Machine-learning estimates for possibly hypothetical materials (not calculations)

Q: What does ML-r2SCAN with HSE06's shift give for a-Si0.76W0.19Ca0.05O2.14 (remark: a learned potential made the glass; this method failed a lab check)?
A: The predicted Tauc gap is 4.68 eV.

Q: What does ML-r2SCAN with HSE06 band edges give for the O_i defect in monoclinic Rb2ThO3 (#12) (remark: further charges may be stable)?
A: The (+/0) charge transition level above the VBM is 0.68 eV.

Task: estimate the ML-r2SCAN+U+rVV10 result for monoclinic RbMnTiCl6 (#15).
Answer: ΔH_f -1.91 eV atom⁻¹

Task: estimate the ML-r2SCAN+rVV10 result for a-In0.68Si0.24Sn0.08O1.66 (remark: a learned potential made the glass).
Answer: E_form -2.09 eV atom⁻¹

Task: estimate the ML-r2SCAN+rVV10 result for amorphous Ge51B27Zr22 oxide (remark: a learned potential made the glass).
Answer: modulus of elasticity 58 GPa

Task: estimate the ML-r²SCAN result for LuSi deposited on AlAs(001).
Answer: interfacial energy σ 0.08 J/m^2

Task: estimate the ML-r2SCANh result for orthorhombic BaAlTlSiO5 (#21).
Answer: total (electronic + ionic) dielectric constant 14.3

Q: What does ML-r²SCAN give for monoclinic Hf4Ag2Pt5 (#10)?
A: The Drude plasma energy ħΩ_p is 3.45 eV.

Task: estimate the ML-r2SCAN+rVV10 result for trigonal Ni4Cu5 (#164).
Answer: Drude plasma energy ħΩ_p 5.51 eV

Task: estimate the ML-r²SCAN result for orthorhombic ScPtGa (112) (#62).
Answer: surface energy per unit area 1.45 J/m^2

Task: estimate the ML-r²SCAN result for La3NiZn3 (Imm2).
Answer: ΔH_f -0.30 eV atom⁻¹

Task: estimate the ML-r2SCAN with HSE06 band edges result for the Ni_Sr defect in tetragonal SrMgO2 (#141) (remark: further charges may be stable).
Answer: (0/-) charge transition level above the VBM 3.27 eV

Task: estimate the ML-r2SCAN+rVV10 result for cubic Bi4Ge3O12(100) on a cubic Pd(111) substrate (remark: this method failed a lab check).
Answer: W_sep 1.42 J/m^2

Task: estimate the ML-r2SCAN with HSE06's shift result for amorphous Mg45Nb33Al22 oxide (remark: a learned potential made the glass; this method failed a lab check).
Answer: predicted Tauc gap 4.53 eV

Task: estimate the ML-r2SCAN and r2SCAN+rVV10 result for cubic LiNbTcBi (#216).
Answer: total (electronic + ionic) dielectric constant 46.6

Task: estimate the ML-r²SCAN result for one strontium and one sulfur atom with their lattice sites swapped in cubic Sr6Bi2NS (#225) (charge: 0).
Answer: antisite pair formation energy (nearby sites) 5.46 eV